Machine-learning estimates, not calculations

Compound  Functional  Remark  Work of separation [J/m²]
Fm-3m AcH2(110) on I-42d MgSiAs2(100)  surrogate r2SCAN+rVV10  this method failed a lab check: work of separation  1.84
P63/mmc Cd(10-11) on I4/mmm In(001)  surrogate r2SCAN+rVV10  -  1.04
FeSi (110) on top of Mg₃NF₃ (100)  surrogate r2SCAN+rVV10  -  1.31
P4/mmm CoPt(101) on C2/m NbSb2(10-1)  surrogate r2SCAN+rVV10  -  2.17
Fm-3m CoO(100) on C2/m BaBiO3(111)  surrogate r2SCAN+rVV10  -  1.19
TiSi₂ (001) (Cmcm) on top of Pt₂Te₃ (0001)  surrogate r2SCAN+rVV10  -  0.89
SrAu₂O₄ (112) on top of Ba₂ZrO₄ (110)  surrogate r2SCAN+rVV10  -  1.32
ZrRh₃ (100) on top of Cu₂CdGeTe₄ (001)  surrogate r2SCAN+rVV10  this method failed a lab check: work of separation  2.64
NbRu (110) on top of LuS (100)  surrogate r2SCAN+rVV10  -  2.44
PaIr₃ (100) on top of AgGaS₂ (101)  surrogate r2SCAN+rVV10  this method failed a lab check: work of separation  2.6
Pm-3m FeNi3(111) on Pm-3m SmRh(111)  surrogate r2SCAN+rVV10  -  3.4
AlP (111)B on top of InSe (0001) (P6₃/mmc)  surrogate r2SCAN+rVV10  -  0.26
Fe (100) on top of PtSe₂ (0001)  surrogate r2SCAN+rVV10  -  1.83
KI (100) on top of Sr₄As₂O (001)  surrogate r2SCAN+rVV10  -  0.57
AlN (10-10) on top of ZnO₂H₂ (001)  surrogate r2SCAN+rVV10  -  2.19
KH (100) on top of HgCdTe₂ (001) [zincblende (100)]  surrogate r2SCAN+rVV10  -  0.45